Learned estimates of DFT results for real and hypothetical materials.

We ran ML-r2SCAN+rVV10 with HSE06 band edges on TaP(103) (I4_1md)/AlInAs2(100) (P-4m2) [zincblende (110)] (remark: this method failed a lab check) and found that its Ec − EF at the interface is 0.56 eV.